These calculated values have been blurred a little, so none is exact.

Result for a tin–germanium defect pair (Sn<sub>Ga</sub>–Ge<sub>Ga</sub>) in wurtzite gallium nitride (remark: at or just beyond a band edge in HSE06), approximate HSE level, (2+/0) charge transition level above the VBM: 3.0 eV.
The table lists the approximate PBE0 (3+/2+) charge transition level above the VBM for a nitrogen–aluminum defect pair (N<sub>O</sub>–Al<sub>Si</sub>) in tetragonal hafnium silicate (HfSiO<sub>4</sub>) (I4<sub>1</sub>/amd, no. 141) (remark: the host may rearrange around Al_Si–N_O(+2)) as about 2.67 eV.
The approximate HSE (3+/1+) charge transition level above the VBM for a hydrogen–vacancy defect pair (H<sub>i</sub>–Va<sub>O</sub>) in monoclinic gallium(III) oxide (remark: the atom fills the vacancy) is about 2.19 eV.
In approximate r²SCAN, the (1-/2-) charge transition level above the VBM associated with O vacancy in monoclinic ZrO2 (P21/c) (remark: at or just beyond a band edge in HSE06) is 4.2 eV.
Note on an oxygen–hydrogen defect pair (O<sub>i</sub>–H<sub>i</sub>) in monoclinic HZO (HfZrO<sub>4</sub>) (Pc, no. 7, an ordered alloy): (1-/3-) charge transition level above the VBM with approximate r²SCAN is 3.81 eV.
Applied to a vacancy–aluminum defect pair (Va<sub>N</sub>–Al<sub>B</sub>) in h-boron nitride (P6<sub>3</sub>/mmc, no. 194), approximate HSE gives the (1+/0) charge transition level above the VBM as 2.9 eV.
